Learned estimates of DFT results for possibly hypothetical materials (not simulated directly).

ML-r2SCAN+rVV10 gives the (102) surface of ZrGeSc (P4/nmm) a WF of 3.8 eV. ML-r2SCAN+rVV10 gives triclinic C8H10K2N2Au (P-1, no. 2) a hole effective mass of 4 m_0.